Machine-learning estimates, not calculations

Calculations on orthorhombic Pd3S (001) grown on cubic RbI (100) with estimated r2SCAN+rVV10 (remark: this method failed a lab check: work of separation) yield a work of separation (WoS) of 0.75 J m⁻². Calculations on orthorhombic V3B4 (112) grown on rock-salt InTe (100) with estimated r2SCAN+rVV10 yield a work of separation (WoS) of 1.47 J m⁻². With estimated r2SCAN+rVV10, we obtain for R-3c Al2O3(01-12) on P212121 ZnO2H2(001) a work of separation (WoS) of 2.23 J m⁻². Calculations on hexagonal NdGa2 (10-12) grown on hexagonal V2AlC (0001) with estimated r2SCAN+rVV10 yield a work of separation (WoS) of 3.36 J m⁻². Calculations on hexagonal CdSe (0001)B grown on cubic PbS (111) with estimated r2SCAN+rVV10 yield a work of separation (WoS) of 0.86 J m⁻². Calculations on cubic BaF2 (110) grown on tetragonal BaTiO3 (210) with estimated r2SCAN+rVV10 yield a work of separation (WoS) of 0.95 J m⁻². With estimated r2SCAN+rVV10, we obtain for orthorhombic Ni3B (010) grown on cubic MgAu (100) a work of separation (WoS) of 3.33 J m⁻². Calculations on cubic Laves phase YPt2 (110) grown on C-type Gd2O3 (110) with estimated r2SCAN+rVV10 (remark: this method failed a lab check: work of separation) yield a work of separation (WoS) of 1.74 J m⁻².